Al2Te5 (I4/m); ML-DFT-HSE06; electronic part of the relative permittivity (εel) 10.6
NdOBr (neodymium oxybromide) (P4/nmm); ML-DFT-r2SCAN; electronic part of the relative permittivity (εel) 4.16
In(BaF₄)F (P6̄m2); ML-DFT-HSE06; electronic part of the relative permittivity (εel) 2.32
Cs₂KLuF₆ (Fm3̄m); ML-DFT-r2SCAN; electronic part of the relative permittivity (εel) 2.12
PbTi2SnO6 (P-1); ML-r²SCAN+U and HSE06; electronic part of the relative permittivity (εel) 5.25
ZnBeSe2 (Cm); ML-r²SCAN and r²SCAN+rVV10; electronic part of the relative permittivity (εel) 5.98
BaMgO₂ (P4/nmm); ML-DFT-r2SCAN; ion-clamped dielectric constant (r²SCAN) 3.69
ordered AlAs₀.₇₅P₀.₂₅ (P6₃22); ML-r²SCAN and r²SCAN+rVV10; electronic part of the relative permittivity (εel) 8.5
CaLaGa₃OS₆ (P2₁); ML-DFT-r2SCAN; electronic part of the relative permittivity (εel) 5.10
Ag₅InO₄ (Ama2); ML-DFT-r2SCAN; ion-clamped dielectric constant (r²SCAN) 7.53
CuAsP (P2₁/c); ML-DFT-r2SCAN; electronic part of the relative permittivity (εel) 16.0
LaWO4 (P21/c); ML-r²SCANh; electronic part of the relative permittivity (εel) 5.30
SrInO(PO₄) (C2/c); ML-DFT-HSE06; electronic part of the relative permittivity (εel) 2.99
Ba16Ge3C9O40 (P-1); ML-HSE06, on the structure from r²SCAN; optical dielectric constant ε∞ calculated with HSE06 3.01
SrZnTi₂O₆ (C2/c); ML-DFT-HSE06; electronic part of the relative permittivity (εel) 3.48
NbB₃O₆ (P4/n); ML-DFT-HSE06; electronic part of the relative permittivity (εel) 3.86
FeZr3F15 (R-3c); ML-r²SCAN+U and HSE06; electronic part of the relative permittivity (εel) 2.60
InCrO3 (R-3); ML-r²SCAN+U and HSE06; electronic part of the relative permittivity (εel) 4.49
Ba3O2(BO3) (P21/c); ML-DFT-HSE06; electronic part of the relative permittivity (εel) 3.33
RaGa₄O₇ (Pnma); ML-DFT-HSE06; electronic part of the relative permittivity (εel) 3.09
BeGaScTiS₆ (Cm); ML-DFT-PBEsol; electronic part of the relative permittivity (εel) 9.4
Rb2KScBr6 (P21/c); ML-DFT-HSE06; electronic part of the relative permittivity (εel) 2.81
B₂As₄O₉ (C2/m); ML-r²SCANh; electronic part of the relative permittivity (εel) 3.02
KNa₂Pb₃Mg₃In₃Se₁₂ (P2/m); ML-r²SCAN and r²SCAN+rVV10; electronic part of the relative permittivity (εel) 8.3